Estimated by a model fitted to DFT

monoclinic ZrO2 [P21/c], C-on-O substitution next to the N interstitial by ML-predicted HSE06 (remark: shallow levels aren't counted) → +7/+5 level, VBM-referenced 0.97 eV
h-BN [P63/mmc], Cu_B substitutional defect adjacent to Si on the B sublattice by surrogate HSE06 (remark: shallow levels aren't counted) → transition level above valence band (-1/-2) 5.03 eV
rock-salt MgO, nearest-neighbour configuration of a single I atom replacing O and Sc occupying one Mg site by surrogate HSE06 (remark: shallow levels aren't counted) → energy of the +3/+2 transition above the valence band top 0.04 eV
α-quartz SiO2, B-on-Si substitution and interstitial Cu on neighbouring sites by ML-estimated HSE06 (remark: shallow levels aren't counted) → transition level above valence band (0/-2) 6.86 eV
monoclinic Ga2O3, first-neighbour pair formed by the Te-on-O substitution and the Li_Ga substitutional defect by ML-predicted HSE06 (remark: shallow levels aren't counted) → ε(+2/0) referenced to the valence band edge 2.31 eV
molybdenite (MoS2) [P63/mmc], nearest-neighbour configuration of substitutional Al on the Mo site and an extra H atom between lattice sites by ML-HSE06 (remark: shallow levels aren't counted) → transition level above valence band (0/-1) 0.03 eV
baddeleyite-type HfO2, Ni at a site normally held by Hf in the first coordination shell of an extra O atom between lattice sites by ML-predicted HSE06 (remark: shallow levels aren't counted) → 0/-1 charge-state transition energy above the VBM 1.66 eV
Hf0.5Zr0.5O2 in hafnia's polar orthorhombic form, with Hf and Zr in alternate (001) planes, Li occupying one Zr site paired with a vacant Hf site at nearest-neighbour distance by ML-estimated HSE06 (remark: shallow levels aren't counted) → thermodynamic charge transition level (-3/-4) from the valence band 2.19 eV
zinc-blende InP [F-43m], Ni interstitial next to Sb substituting for In by ML-HSE06 (remark: shallow levels aren't counted) → E(+2/+1) − E_VBM 0.78 eV
tetragonal SrTiO3 [I4/mcm], nearest-neighbour pair of N substituting for O and substitutional As on the Sr site by estimated HSE06 (remark: shallow levels aren't counted) → +7/+6 thermodynamic level (from VBM) 1.01 eV
α-Al2O3, Se_O substitution paired with a Be atom at an interstitial site by estimated HSE06 (remark: shallow levels aren't counted) → ε(+2/0) − E_V 5.87 eV
4H-SiC [P63mc], nearest-neighbor pair of a S atom occupying a C site and Ag in place of one Si atom by ML-predicted HSE06 (remark: shallow levels aren't counted) → position of the 0/-1 level above the VBM 1.67 eV
cubic In2O3, Ge occupying one In site with a single Ca atom replacing In as its nearest neighbour by ML-estimated HSE06 (remark: shallow levels aren't counted) → thermodynamic charge transition level (+1/0) from the valence band 0.47 eV
rhombohedral LaAlO3, B on La's site next to Ta on La's site by estimated HSE06 (remark: shallow levels aren't counted) → +3/+2 charge-state transition energy above the VBM 0.21 eV
InGaZnO4 [P2/m], Ag at a Zn site next to Se replacing an O atom, an ordered alloy by surrogate HSE06 (remark: shallow levels aren't counted) → +1/0 ionization level above the VBM 1.23 eV
fluorite CeO2, substitutional P on the O site adjacent to one F atom in place of a host O atom by ML-estimated HSE06 (remark: shallow levels aren't counted) → +2/0 level relative to the VBM 1.96 eV